Machine-learning estimates, not calculations

Task: estimate the ML-estimated r²SCAN+rVV10 result for P3<sub>1</sub>21 Te(10-10)/Imma MgB<sub>7</sub>(011).
Answer: work of separation 1.3 J/m²

Task: estimate the ML-estimated r²SCAN+rVV10 result for P6<sub>3</sub>/mmc AuSn(10-10)/Cmce Ga(100).
Answer: work of separation 1.1 J/m²